Values estimated by a neural network for real and hypothetical materials (not calculations):

With ML-r2SCAN meta-GGA, we obtain for Mn2VW (space group Im-3, cubic) an interband part of Im ε(ω) at a photon energy of 0.5 eV of 53.
Calculations on Ag2Al7CaLa2 (space group R-3m, rhombohedral) with ML-r2SCAN meta-GGA yield an interband part of Im ε(ω) at a photon energy of 0.5 eV of 57.